Within an ML model of a dielectric-dependent hybrid + spin-orbit coupling, β-AlIn0.5Ga0.5O3/β-Al1.25In0.5Ga0.25O3 on β-Al0.5Ga1.5O3(010) (remark: this method failed a lab check) is found to have a conduction band lineup (β-Al1.25In0.5Ga0.25O3 measured from β-AlIn0.5Ga0.5O3) of 0.39 eV.

Within an ML model of a dielectric-dependent hybrid + spin-orbit coupling, the interface of PbHfO3 with SrSnO3 on a (001) Y0.5Bi0.5ScO3 substrate (remark: this method failed a lab check) is found to have a conduction band lineup (SrSnO3 measured from PbHfO3) of -0.32 eV.